-- ML-estimated effective electron mass of RbZnP is 0.281 m₀